Surrogate-model predictions

Q: What does surrogate r2SCAN+rVV10 give for a hexagonal YSi₂(10-11)/tetragonal Ag₂BaGeS₄(100) junction (remark: this method failed a lab check: work of separation)?
A: The work of separation is 0.83 J/m^2.

Task: estimate the surrogate r2SCAN+rVV10 result for RuAl(110)/OsO₂(110) (remark: this method has passed no lab check, and failed one on pairs that react).
Answer: work of separation 2.78 J/m^2

Task: estimate the surrogate r2SCAN+rVV10 result for Ag(001)/HfSi(210) (remark: this method has passed no lab check, and failed one on pairs that react).
Answer: work of separation 2.22 J/m^2

Q: What does surrogate r2SCAN+rVV10 give for an orthorhombic Cu₂GeTe₃(121)/monoclinic Hf₂Te(100) junction?
A: The work of separation is 1.46 J/m^2.

Task: estimate the surrogate r2SCAN+rVV10 result for a TiSi₂(001) [Fddd]/hexagonal PdTe(0001) junction.
Answer: work of separation 2.96 J/m^2

Q: What does surrogate r2SCAN+rVV10 give for P-6m2 NbN(10-12) on P42/mnm MnO2(100) (remark: this method failed a lab check: work of separation)?
A: The work of separation is 3.89 J/m^2.

Task: estimate the surrogate r2SCAN+rVV10 result for C2/m Pt3Si(110) on Cmcm SrSn(001).
Answer: work of separation 2.14 J/m^2

Task: estimate the surrogate r2SCAN+rVV10 result for P4/mbm Mo3B2(201) on P6/mmm BaAg5(10-10).
Answer: work of separation 2.4 J/m^2